{"formula": "SrCa3AgAuO6", "sg": "Cmcm, orthorhombic", "case": "H substituting for O (HO), at the defect's most favorable μ limit", "xc": "ML-r²SCAN with HSE06 band edges", "remark": "further charges may be stable", "formation energy ΔE_f with the Fermi level at the center of the bandgap [eV]": 2.62}